Estimates from a network trained on simulations for materials that may not exist

| crystal | space group | theory | E_coh with spin-orbit coupling [eV per atom] |
|---|---|---|---|
| Hf2Mo3Al4 | P2_1/c | ML-r2SCAN | 5.2 |
| SrGa5CoIr4Au | Cm | ML-r2SCAN | 4.5 |